Estimates from a network trained on simulations (not first-principles results)

| compound | space group | system | method | remark | midgap formation energy [eV] |
|---|---|---|---|---|---|
| KLi4NbO5 | P-1 | interstitial H, in the growth that favours it most | ML-r2SCAN with HSE06 band edges | further charges may be stable | 1.15 |